Estimates for ideal, clean interfaces

{"compound": "Al(001)/NbSi2(0001) interface", "method": "estimated r2SCAN+rVV10", "remark": "this method has passed no lab check, and failed one on pairs that react", "work of separation [J/m²]": 2.83}
{"compound": "Pm-3m YAg(110) on P6/mmm BaAg5(11-21)", "method": "estimated r2SCAN+rVV10", "work of separation [J/m²]": 1.83}
{"compound": "cubic Cu15Si4(110) with a cubic Mo(110) overlayer", "method": "estimated r2SCAN+rVV10", "work of separation [J/m²]": 4.05}
{"compound": "cubic Cu3TaS4(110) with an orthorhombic La3TaO7(001) overlayer", "method": "estimated r2SCAN+rVV10", "work of separation [J/m²]": 0.95}
{"compound": "tetragonal NbAs(001) with an orthorhombic FeAl6(100) overlayer", "method": "estimated r2SCAN+rVV10", "work of separation [J/m²]": 3.93}
{"compound": "monoclinic InNbO4(010) with a tetragonal Ir3Si(101) overlayer", "method": "estimated r2SCAN+rVV10", "remark": "this method failed a lab check: work of separation", "work of separation [J/m²]": 1.72}
{"compound": "orthorhombic KAuO2(011) with a monoclinic TaSb2(20-1) overlayer", "method": "estimated r2SCAN+rVV10", "remark": "this method failed a lab check: work of separation", "work of separation [J/m²]": 0.64}
{"compound": "monoclinic Y2Si2O7(010) with a cubic ScNiSb(110) overlayer", "method": "estimated r2SCAN+rVV10", "work of separation [J/m²]": 1.1}
{"compound": "tetragonal InBi(001) with a hexagonal Hf2S(0001) overlayer", "method": "estimated r2SCAN+rVV10", "work of separation [J/m²]": 2.25}
{"compound": "TaN(10-10) (P-6m2) with a hexagonal V2AlC(0001) overlayer", "method": "estimated r2SCAN+rVV10", "work of separation [J/m²]": 4.62}
{"compound": "Ni(001)/Ta2O5(111) interface", "method": "estimated r2SCAN+rVV10", "remark": "this method failed a lab check: a work of adhesion's change between two substrates", "work of separation [J/m²]": 1.66}
{"compound": "cubic LiAlSi(100) with a cubic ZnCr2O4(100) overlayer", "method": "estimated r2SCAN+rVV10", "work of separation [J/m²]": 3.06}
{"compound": "tetragonal Y2BiO2(103) with a tetragonal VNi3(101) overlayer", "method": "estimated r2SCAN+rVV10", "work of separation [J/m²]": 2.49}
{"compound": "rhombohedral KYS2(0001) with a hexagonal InN(0001)A overlayer", "method": "estimated r2SCAN+rVV10", "work of separation [J/m²]": 0.35}
{"compound": "tetragonal Zr3GeO8(101) with a monoclinic Ta2Te3(20-1) overlayer", "method": "estimated r2SCAN+rVV10", "remark": "this method failed a lab check: work of separation", "work of separation [J/m²]": 0.41}
{"compound": "monoclinic Lu2WO6(001) with an orthorhombic Ca2Si(011) overlayer", "method": "estimated r2SCAN+rVV10", "work of separation [J/m²]": 1.79}
{"compound": "tetragonal ZrO2(001) with a hexagonal WC(11-20) overlayer", "method": "estimated r2SCAN+rVV10", "remark": "this method failed a lab check: work of separation", "work of separation [J/m²]": 2.24}
{"compound": "P63/mmc Hf(10-11) on Fm-3m KCl(100)", "method": "estimated r2SCAN+rVV10", "remark": "this method failed a lab check: work of separation", "work of separation [J/m²]": 0.58}
{"compound": "P6/mmm NbB2(10-11) on Fm-3m NaCl(110)", "method": "estimated r2SCAN+rVV10", "remark": "this method failed a lab check: work of separation", "work of separation [J/m²]": 0.52}
{"compound": "cubic ZnS(110) with a tetragonal WB(001) overlayer", "method": "estimated r2SCAN+rVV10", "remark": "this method failed a lab check: work of separation", "work of separation [J/m²]": 1.08}
{"compound": "R-3m CuAlO2(01-12) on P4/nmm ThOS(001)", "method": "estimated r2SCAN+rVV10", "work of separation [J/m²]": 0.52}
{"compound": "W(110) (Im-3m) with an orthorhombic TiGe2(010) overlayer", "method": "estimated r2SCAN+rVV10", "work of separation [J/m²]": 4.04}
{"compound": "orthorhombic HfGe2(010) with a rhombohedral Bi4Se3(0001) overlayer", "method": "estimated r2SCAN+rVV10", "work of separation [J/m²]": 1.1}
{"compound": "tetragonal LaOCl(001) with an orthorhombic BaH2(001) overlayer", "method": "estimated r2SCAN+rVV10", "work of separation [J/m²]": 0.27}
{"compound": "tetragonal CuInSe2(103) with an orthorhombic CrB4(100) overlayer", "method": "estimated r2SCAN+rVV10", "remark": "this method failed a lab check: work of separation", "work of separation [J/m²]": 2.82}
{"compound": "Fm-3m LaH2(111) on Fm-3m Co2MnGe(111)", "method": "estimated r2SCAN+rVV10", "work of separation [J/m²]": 3.3}
{"compound": "orthorhombic Bi2Al4O9(100) with a tetragonal Sn(100) overlayer", "method": "estimated r2SCAN+rVV10", "remark": "this method failed a lab check: work of separation", "work of separation [J/m²]": 0.29}
{"compound": "cubic CoSi(100) with a cubic Li(100) overlayer", "method": "estimated r2SCAN+rVV10", "work of separation [J/m²]": 2.11}
{"compound": "monoclinic ZrTe3(001) with a trigonal PdTe2(0001) overlayer", "method": "estimated r2SCAN+rVV10", "work of separation [J/m²]": 0.36}
{"compound": "trigonal CaO2H2(0001) with a cubic Nb3Pt(111) overlayer", "method": "estimated r2SCAN+rVV10", "remark": "this method failed a lab check: work of separation", "work of separation [J/m²]": 1.22}
{"compound": "tetragonal ZnF2(100) with a trigonal Si3N4(10-10) overlayer", "method": "estimated r2SCAN+rVV10", "work of separation [J/m²]": 3.41}
{"compound": "cubic YAg(110) with a monoclinic Nb6C5(11-1) overlayer", "method": "estimated r2SCAN+rVV10", "work of separation [J/m²]": 3.47}